# Neural-network predictions for real and hypothetical materials

TlC4N4H2 (space group C2/c), interstitial N | ML-HSE06 hybrid DFT (remark: further charges may be stable) | transition level above valence band (0/-1) 2.37 eV
amorphous Ge10Te58S32 | ML-r²SCAN with HSE06's shift (remark: a learned potential made the glass; this method failed a lab check) | estimated Tauc gap 0.72 eV
RhBiO3 (space group P2_1/c), Bi self-interstitial | ML-HSE06 hybrid DFT (remark: further charges may be stable) | transition level above valence band (0/-1) 1.57 eV
amorphous Ge16As21Te31Se32 | ML-r2SCAN meta-GGA (remark: a learned potential made the glass) | static dielectric constant 14.6
Mg3FeIr2O9 (space group Cm) | ML-r²SCAN+U (remark: without LO-TO splitting) | top optical phonon 709 cm-1
1L-TiS3 contacted by Ni(111) | ML-r²SCAN+rVV10 with HSE06 band edges (remark: this method failed a lab check) | electron barrier 0.19 eV
Sr2CeTaO6 (space group C2/m) | ML-r²SCAN+U (remark: without LO-TO splitting) | top optical phonon 777 cm-1
ZrTa8Co18 (space group I4/mmm) | ML-r²SCAN, from the Fermi surface | mean plasma frequency 2.28 eV